Estimates, from a fitted model

For each compound: ML-estimated heat of formation [eV/atom]; ML-estimated Debye temperature [kelvins]; ML-estimated volume per atom [Å³/atom]
Ca2C: -0.19 380 22.7
Ca1 Cs1 N1: -0.55 190 25.6
I1 In1 Sb1: -0.31 140 37.2
Sn0.17Ir0.83O2: -1.0 440 10.86
H1 O3 Rb1 Se1 [P-1, triclinic]: -1.3 220 16.08
Al1 Be1 H5: -0.02 640 9.50
Al1 Ga2: -0.05 300 17.98
Eu1 S10 [Im-3, cubic]: -0.49 200 25.0